Surrogate-model predictions

monoclinic HfO2, Ag_Hf-Ca_Hf complex | ML-HSE06 | binding energy (positive if they attract) (between neutral defects): 0.95 eV
3C-SiC (F-43m), Ti_Si substitution beside F replacing a Si atom | ML-HSE06 | equilibrium binding energy at the valence band's top: 0.28 eV